Surrogate-model predictions

When Y(0001) in contact with ZnO(10−10) (wurtzite structure) is calculated with ML-predicted r2SCAN+rVV10 (remark: this method failed a lab check: a work of adhesion's change between two substrates), the W_sep is 2.42 J/m^2.